Estimated by a model fitted to DFT

Crystal, Theory, Remark, Work of separation per unit area [J/m2]
tetragonal WSi2(110)/orthorhombic Ag2BaSnS4(010) stack, surrogate r2SCAN+rVV10, this method failed a lab check: work of separation, 1.3
P-62m TaN(10-11) on P63/mmc Lu(0001), surrogate r2SCAN+rVV10, -, 3.83
orthorhombic GdGaO3(001)/orthorhombic Au2O3(110) stack, surrogate r2SCAN+rVV10, -, 2.92
hexagonal YGa2(10-11)/hexagonal CaAgAs(10-10) stack, surrogate r2SCAN+rVV10, this method failed a lab check: work of separation, 1.89
trigonal Ti2O(01-11)/trigonal BaMg2Sb2(10-11) stack, surrogate r2SCAN+rVV10, this method failed a lab check: work of separation, 1.17
cubic ScPt3(110)/cubic ZrIr3(111) stack, surrogate r2SCAN+rVV10, -, 4.29
P63/mmc Ti2AlC(0001) on P4/nmm ZrS(001), surrogate r2SCAN+rVV10, -, 3.02
Pm-3m FeCo(110) on R-3m Bi(0001), surrogate r2SCAN+rVV10, -, 1.36
hexagonal Co(10-11)/tetragonal CuAlS2(101) stack, surrogate r2SCAN+rVV10, this method failed a lab check: work of separation, 1.81
cubic FeNi3(111)/cubic ZnGa2O4(100) stack, surrogate r2SCAN+rVV10, this method failed a lab check: work of separation, 2.23
orthorhombic CuSe2(001)/orthorhombic BaZnOS(110) stack, surrogate r2SCAN+rVV10, this method failed a lab check: work of separation, 0.74
Fm-3m LaS(100) on Pnma NiSi(111), surrogate r2SCAN+rVV10, -, 2.11
cubic Fe(110)/cubic TiRe(111) stack, surrogate r2SCAN+rVV10, -, 4.41
Cmcm YGe(010) on P-6m2 TaN(10-10), surrogate r2SCAN+rVV10, -, 2.19
Fm-3m GdSb(100) on Fm-3m TaN(100), surrogate r2SCAN+rVV10, -, 1.9
P4/mmm NbIr(100) on R-3m NaErS2(0001), surrogate r2SCAN+rVV10, this method failed a lab check: work of separation, 1.4